Estimates for ideal, clean interfaces

{"compound": "Pnnm CuSe2(010) on R-3c InF3(10-14)", "method": "ML-r2SCAN+rVV10", "remark": "this method failed a lab check: work of separation", "ideal work of separation [J m-2]": 0.6}
{"compound": "Ni(100) with a hexagonal C(0001) overlayer", "method": "ML-r2SCAN+rVV10", "ideal work of separation [J m-2]": 0.9}
{"compound": "AlInP₂(100) [zincblende (110)] with a SrTl(110) overlayer", "method": "ML-r2SCAN+rVV10", "remark": "this method failed a lab check: work of separation", "ideal work of separation [J m-2]": 1.5}
{"compound": "GdGaO₃(100) with a bcc W(110) overlayer", "method": "ML-r2SCAN+rVV10", "remark": "this method failed a lab check: work of separation", "ideal work of separation [J m-2]": 2.3}
{"compound": "Ni₃Ge(100) with a SrNbO₃(010) overlayer", "method": "ML-r2SCAN+rVV10", "ideal work of separation [J m-2]": 3.2}
{"compound": "Ba(110)/Nb₂C(011̄2) (anti-CdI2 structure) stack", "method": "ML-r2SCAN+rVV10", "remark": "this method has passed no lab check, and failed one on pairs that react", "ideal work of separation [J m-2]": 1.6}
{"compound": "NiB(110) with an Au(111) overlayer", "method": "ML-r2SCAN+rVV10", "ideal work of separation [J m-2]": 2.6}
{"compound": "CrN(100) with a HgIn(101̄4) overlayer", "method": "ML-r2SCAN+rVV10", "remark": "this method failed a lab check: work of separation", "ideal work of separation [J m-2]": 0.9}
{"compound": "Fm-3m GdSb(100) on P4/mmm NbRu(101)", "method": "ML-r2SCAN+rVV10", "ideal work of separation [J m-2]": 2.8}
{"compound": "LaCuO₂(011̄2) with a SiSe₂(010) overlayer", "method": "ML-r2SCAN+rVV10", "ideal work of separation [J m-2]": 0.4}
{"compound": "NaInSe₂(101̄4) with a SrZn₂P₂(101̄1) overlayer", "method": "ML-r2SCAN+rVV10", "ideal work of separation [J m-2]": 0.7}
{"compound": "Al₄C₃(0001) with a Ti₂O(0001) overlayer", "method": "ML-r2SCAN+rVV10", "remark": "this method failed a lab check: work of separation", "ideal work of separation [J m-2]": 2.3}
{"compound": "ZnTe(110) with a Sc₃InN(110) overlayer", "method": "ML-r2SCAN+rVV10", "remark": "this method failed a lab check: work of separation", "ideal work of separation [J m-2]": 1.8}
{"compound": "ThNi₂(101̄1) with a Mo(100) overlayer", "method": "ML-r2SCAN+rVV10", "ideal work of separation [J m-2]": 3.7}
{"compound": "Co(0001) on N-ended Ti3AlN(001) (antiperovskite structure)", "method": "ML-r2SCAN+rVV10", "remark": "this method has passed no lab check, and failed one on pairs that react", "ideal work of separation [J m-2]": 3.5}
{"compound": "Fm-3m Rh(111) on P63/mmc MoS2(0001)", "method": "ML-r2SCAN+rVV10", "remark": "this method failed a lab check: work of separation", "ideal work of separation [J m-2]": 1.7}